Learned estimates of DFT results for materials that may not exist (not calculations)

We ran ML-r2SCAN on amorphous W74Hf16Al10 oxide (remark: a learned potential made the glass) and found that its ε<sub>s</sub> is 10.